Estimates, from a fitted model

# ML-estimated band gap [electron volts]; ML-estimated thermal conductivity [W/(cm K)]; ML-estimated static dielectric constant; ML-estimated high-frequency relative permittivity
InHg4P5.35Br0.65 | 1.08 0.0118 20 11
K2Pb3C3S9F2 | 2.63 0.0069 25 5.5
TlAg4S3 | 1.11 0.0079 20 9
AgC2SeH5 | 3.32 0.0113 6.1 3.7
GaC0.78Bi0.22 | 0.89 0.104 20 11
K2Zr2Se5Cl30 | 3.10 0.0071 6.4 3.6
Y3FeO6 | 2.93 0.052 14 4.0
Ba4W0.2Mo0.8N4Cl2 | 2.47 0.0143 13 4.5
Zn0.97Ca0.03O | 3.28 0.169 9 3.7
tetragonal Sr3GaS4Br (space group I4/mcm) | 3.67 0.0110 11 4.6
In2GaP3 | 1.75 0.151 12 9
ordered Cs0.5Na0.5SbS4 | 2.28 0.0076 11 5.1
Ce(SbS2)2 | 1.17 0.0086 38 10
KNb0.89Ta0.11O3 | 3.21 0.0369 180 4.7
Mg3Sm2O5Br2 | 5.22 0.0258 12 3.6
Ca2FeBrO3 | 2.17 0.0455 13 4.2
Rb2GeBi4O9 | 2.99 0.0082 24 4.4
P2Te2.95O0.05 | 1.05 0.0123 62 26
Al0.1Sb1.9S3 | 1.69 0.0100 71 12
Lu0.65O4VYb0.35 (space group I41/amd) | 3.62 0.051 11 3.9
SiAs1.96P0.04 | 1.02 0.090 16 12
K4CuReC4N2O4 | 2.49 0.0161 5.8 3.0
SrSi6O8 | 3.80 0.0371 8 3.6
Eu0.1Sr0.9Cd2As2 | 0.73 0.0209 20 13